Q: What does ML-RPBE give for tetragonal Sr2Cu2Rh(201) (P4/mbm, tetragonal)?
A: The RPBE ΔE_ads(*H) is -0.6 eV.

Q: What does ML-RPBE give for orthorhombic Y3AsSe2(123) (Immm, orthorhombic)?
A: The RPBE adsorption energy of CO is -0.5 eV.

Q: What does ML-RPBE give for tetragonal Zn2AlCs(001) (P4/nmm, tetragonal)?
A: The RPBE ΔE_ads(*H) is 0.2 eV.

Task: estimate the ML-r2SCAN meta-GGA result for tetragonal Tl2V21Te14Se3(001) (I4/mmm, tetragonal).
Answer: E_ads(H) from r2SCAN 0.3 eV

Task: estimate the ML model of the study of adsorption in HSE06 (starting from r2SCAN+rVV10's structures) result for the (20-21) surface of Na2Li9Co3Sn3Au (P6/m).
Answer: HSE06-calculated sulfur adsorption energy ΔE_S -2.4 eV

Q: What does ML-RPBE give for monoclinic YBi2PuO8(001) (C2/m, monoclinic)?
A: The RPBE ΔE_ads(*O) is 3.4 eV.

Q: What does ML-RPBE give for rhombohedral BaGdN2(10-14) (R-3m, rhombohedral)?
A: The RPBE ΔE_ads(*N) is 0.5 eV.

Q: What does ML-r2SCAN meta-GGA give for the (110) surface of DyHf8C3N7 (I4/mmm)?
A: The E_ads(H) from r2SCAN is -0.3 eV.

Q: What does ML-r2SCAN meta-GGA give for trigonal V3CrAl2C2(01-12) (P3m1, trigonal)?
A: The ΔE_CH3* (r2SCAN) is 0.1 eV.

Q: What does ML-RPBE give for trigonal Li3YPt2(10-12) (P-3m1, trigonal)?
A: The RPBE ΔE_ads(*C) is 2.9 eV.

Task: estimate the ML-RPBE result for the (001) surface of Pd3Mg2 (P4/mmm).
Answer: RPBE ΔE_ads(*H) -0.3 eV

Task: estimate the ML-r2SCAN meta-GGA result for monoclinic Cu2SnSeO2(010) (Cc, monoclinic).
Answer: E_ads(F) from r2SCAN -0.1 eV

Q: What does ML-RPBE give for monoclinic Pt3SnBi5(111) (P2/m, monoclinic)?
A: The RPBE ΔE_ads(*Cl) is -0.5 eV.

Q: What does an ML model of the study of adsorption in HSE06+D4 (starting from r2SCAN's structures) give for the (110) surface of Bi3Ga5O12 (Ia-3d)?
A: The HSE06+D4 adsorption energy of hydrogen is -0.6 eV.

Q: What does ML-r2SCAN meta-GGA give for orthorhombic molybdenum(VI) oxide(100) (Pnma, orthorhombic)?
A: The ΔE_H2O* (r2SCAN) is -0.7 eV.

Task: estimate the ML-r2SCAN meta-GGA result for trigonal CuGe3(0001) (P-3m1, trigonal).
Answer: E_ads(H) from r2SCAN 0.0 eV

Task: estimate the ML-RPBE result for the (110) surface of ZnIn2S4 (I-4).
Answer: RPBE ΔE_ads(*N) 2.1 eV

Q: What does ML-r2SCAN meta-GGA give for rhombohedral In2TeS2(0001) (R-3m, rhombohedral)?
A: The ΔE_H2O* (r2SCAN) is -0.4 eV.

Task: estimate the ML model of the study of adsorption in HSE06 (starting from r2SCAN+rVV10's structures) result for monoclinic Mg2HgS3(110) (Cc, monoclinic).
Answer: HSE06-calculated sulfur adsorption energy ΔE_S 0.6 eV

Task: estimate the ML-r2SCAN meta-GGA result for monoclinic VMoAl3Si(100) (Pc, monoclinic).
Answer: E_ads(O) from r2SCAN -1.7 eV

Q: What does ML-RPBE give for cubic NiCu3(100) (Pm-3m, cubic)?
A: The RPBE adsorption energy of CO is -1.5 eV.

Task: estimate the ML-RPBE result for orthorhombic calcium disilicide(110) (Cmmm, orthorhombic).
Answer: RPBE ΔE_ads(*H) -0.2 eV

Task: estimate the ML model of the study of adsorption in HSE06 (starting from r2SCAN's structures) result for the (110) surface of Zr3Co (Fm-3m).
Answer: HSE06 adsorption energy of CO -3.1 eV

Task: estimate the ML model of the study of adsorption in HSE06+D4 (starting from r2SCAN+rVV10's structures) result for cubic V6PdBe(221) (Pm-3, cubic).
Answer: HSE06+D4 adsorption energy of sulfur -3.8 eV

Task: estimate the ML-BEEF-vdW, on RPBE's structures result for rhombohedral platinum monosulfide(0001) (R-3m, rhombohedral).
Answer: O adsorption energy (BEEF-vdW) 1.5 eV

Q: What does an ML model of the study of adsorption in HSE06+D4 (starting from r2SCAN's structures) give for tetragonal MgZr2GaBi2(111) (P4mm, tetragonal)?
A: The HSE06-D4 adsorption energy of CO is -1.9 eV.

Task: estimate the ML model of the study of adsorption in HSE06 (starting from r2SCAN's structures) result for the (103) surface of Y2Hf2CuTe2 (I4/mmm).
Answer: HSE06-calculated hydrogen adsorption energy ΔE_H -0.9 eV

Q: What does ML-RPBE give for trigonal Co3RhGe10(0001) (P-3m1, trigonal)?
A: The RPBE ΔE_ads(*N) is 1.2 eV.

Q: What does an ML model of the study of adsorption in HSE06 (starting from r2SCAN's structures) give for the (001) surface of Ba2LaRh (P4/nmm)?
A: The HSE06 adsorption energy of CO is -1.3 eV.

Task: estimate the ML-RPBE result for cubic ReZn4(110) (Im-3m, cubic).
Answer: RPBE ΔE_ads(*H) -0.5 eV

Task: estimate the ML model of the study of adsorption in HSE06+D4 (starting from r2SCAN's structures) result for tetragonal ScNi2Al2(112) (P4/nmm, tetragonal).
Answer: HSE06+D4 adsorption energy of oxygen -2.2 eV

Q: What does ML-RPBE give for hexagonal Ti2ScC(0001) (P6_3/mmc, hexagonal)?
A: The RPBE ΔE_ads(*C) is 1.1 eV.